Machine-learning estimates, not calculations

ML-r²SCAN+rVV10 run on In(110) covered by YB4(001) finished: work of separation = 2 J/m^2
ML-r²SCAN+rVV10 run on Ba2ZnSb2(010) covered by ThRh3(110) (remark: this method failed a lab check: work of separation) finished: work of separation = 2.06 J/m^2
ML-r²SCAN+rVV10 run on Cr2O3(01-12) covered by Gd2BiO2(101) (remark: this method failed a lab check: work of separation) finished: work of separation = 1.86 J/m^2
ML-r²SCAN+rVV10 run on Al2TiO5(010) covered by Cu2MgSiS4(010) finished: work of separation = 0.38 J/m^2